melt-quenched amorphous Si0.54Al0.21La0.14B0.11OxNy (N/(N+O) = 0.41)
functional: ML-r2SCAN
remark: a learned potential made the glass
static relative permittivity εr: 10

Ru5Si3(110) (Pbam)/SrGa2Te4(010) (Cccm)
functional: ML-r2SCAN+rVV10
remark: this method failed a lab check
work of separation per unit area: 1.5 J/m2

Hf2Ga3–Si(110) interface, with interfacial Sb
functional: ML-r2SCAN
interface energy E_int: 0.9 J/m2

Fe3Co7TePt8 (space group P1), (011) face
functional: ML-r2SCAN
WF: 4.7 eV

stannite-type copper zinc tin sulfide
functional: ML-r2SCAN
remark: without LO-TO splitting
maximum zone-center phonon frequency (no LO-TO splitting): 344 cm⁻¹

ScZn12 (space group I4/mmm)
functional: ML-r2SCAN
unscreened plasma frequency: 5.7 eV

Na2BeGeSe4 (space group I-4)
functional: ML-r2SCAN and HSE06
static dielectric constant ε0: 9

RuSc on amorphous ZrO2
functional: ML-r2SCAN
remark: a learned potential made the glass; this method failed a lab check
effective work function: 3.7 eV